# Machine-learning estimates for known or invented materials

PdAs₂ on F-terminated diamond(110); ML-r2SCAN with HSE06 band edges (remark: this method failed a lab check); φBn 1.12 eV
RuB₂ on O-terminated diamond(001); ML-r2SCAN with HSE06 band edges (remark: this method failed a lab check); φBn 3.09 eV
MoN on Ga2AsSb(001); ML-r2SCAN with HSE06 band edges (remark: this method failed a lab check); φBn 0.16 eV
NbC on GaN(101̄0); ML-r2SCAN with HSE06 band edges (remark: this method failed a lab check); φBn 0.70 eV